Compound, Space group, Theory, Static dielectric constant
AlBaSiH, "P3m1, #156", ML-r2SCAN, 19
ScTmO₃, "Pnma, #62", ML-r²SCAN+U and HSE06, 27
CsKCr10S8O8, P3, ML-r²SCAN and HSE06, 10
PdNiLi₄O₆, "C2, #5", ML-PBE0, 15
CaGeO₄, "P2/c, #13", ML-r2SCAN, 11
MoCuBa₂O₆, "Cmc2₁, #36", ML-PBEsol+U, 22
Sr₂Si₅N₈, "Cc, #9", ML-r2SCAN, 11
CeSI, "Pmmn, #59", ML-r²SCAN and r²SCAN+rVV10, 10